These calculated values have been blurred a little, so none is exact

Within approximate HSE06 hybrid DFT, a Te substitutional next to a S substitutional in elemental silicon is found to have a binding energy (positive if they attract) (Fermi level at mid-gap) of 1.17 eV.

Within approximate HSE06 hybrid DFT, a Cl atom occupying a C lattice site next to an Al atom occupying a Si lattice site in 4H-carborundum is found to have a transition level above valence band (0/-1) of 2.68 eV.

Within approximate HSE06 hybrid DFT, migration of the S$_{\mathrm{Se}}$–Vac$_{\mathrm{Se}}$ pair in tungsten(IV) selenide (space group P6$_3$/mmc) (bulk 2H, net charge 0) is found to have a migration barrier (within the (0 0 1) plane) of 3.65 eV.

Within approximate HSE06 hybrid DFT, S on O's site next to Si on Hf's site in monoclinic HfO2 (space group P21/c) (remark: the host may rearrange around S_O–Si_Hf(+8); S_O–Si_Hf(+8) may not be converged; S_O(+8) may not be converged; a level of S_O–Si_Hf may be missing) is found to have a binding energy (positive if they attract) (Fermi level at the host's own trapped hole's level) of 2.95 eV.

Within approximate r2SCAN meta-GGA, Ru migration by the vacancy mechanism in Co (space group P63/mmc) (hcp, on Co's site, paired with a vacancy of Co) is found to have a migration barrier (in all three dimensions) of 0.65 eV.

Within approximate HSE06 hybrid DFT, a Ga vacancy defect next to an As vacancy defect in gallium monoarsenide is found to have a transition level below conduction band (+1/0) of 1.2 eV.

Si on B's site next to Si on B's site in cubic BAs (space group F-43m) was studied in approximate HSE06 hybrid DFT, where its binding energy (positive if they attract) (between neutral defects) equals 0.8 eV.

A Zr atom occupying a La lattice site next to an Y atom occupying a La lattice site in hexagonal lanthanum sesquioxide (space group P-3m1) was studied in approximate HSE06 hybrid DFT, where its binding energy (positive if they attract) (Fermi level at the host's own trapped hole's level) equals -0.31 eV.

Within approximate HSE06 hybrid DFT, a B vacancy defect next to an O atom occupying a N lattice site in hexagonal boron nitride (remark: v_B(-3) may not be converged; v_B can rearrange into a lower defect) is found to have a binding energy (positive if they attract) (Fermi level at the conduction band's bottom) of 5.23 eV.

A Ge atom occupying a Si lattice site next to a Ga atom occupying a Si lattice site in α-quartz silicon(IV) oxide (space group P3$_2$21) was studied in approximate HSE06 hybrid DFT, where its binding energy (positive if they attract) (Ga_Si(0) + Ge_Si(0) → Ga_Si–Ge_Si(0)) equals 0.25 eV.

Within approximate HSE06 hybrid DFT, a Zn atom occupying an Al lattice site next to a C atom occupying an Al lattice site in α-aluminum(III) oxide is found to have a transition level above valence band (+2/+1) of 0.64 eV.

Within approximate HSE06 hybrid DFT, a Zn vacancy defect next to an Ag atom occupying a Zn lattice site in zinc-blende ZnS (space group F-43m) (remark: Ag_Zn–v_Zn(+1) can rearrange into a lower defect; the host may rearrange around Ag_Zn–v_Zn(+1); Ag_Zn–v_Zn can rearrange into a lower defect; the host may rearrange around v_Zn(+1)) is found to have a binding energy (positive if they attract) (Ag_Zn(0) + v_Zn(+1) → Ag_Zn–v_Zn(+1)) of 0.51 eV.

Within approximate HSE06 hybrid DFT, F on O's site next to a vacancy of Sn in rutile SnO2 (space group P42/mnm) (remark: the host may rearrange around F_O–v_Sn(0); F_O–v_Sn can rearrange into a lower defect) is found to have a transition level above valence band (0/-2) of 1.99 eV.

N on O's site next to Ta on Hf's site in HfZrO4 (space group Pc) (an ordered alloy) was studied in approximate HSE06 hybrid DFT, where its binding energy (positive if they attract) (N_O(-1) + Ta_Hf(-1) → N_O–Ta_Hf(-2)) equals 0.17 eV.

The C self-interstitial next to a Sn substitutional in diamond (carbon) was studied in approximate HSE06 hybrid DFT (remark: Sn_C–C_i(+1) may not be converged; Sn_C–C_i(0) may not be converged), where its transition level above valence band (+1/0) equals 0.81 eV.

A Ti atom occupying a Zr lattice site next to a Ge atom occupying a Zr lattice site in monoclinic zirconium(IV) oxide was studied in approximate HSE06 hybrid DFT, where its binding energy (positive if they attract) (Ge_Zr(-2) + Ti_Zr(-1) → Ge_Zr–Ti_Zr(-3)) equals -0.08 eV.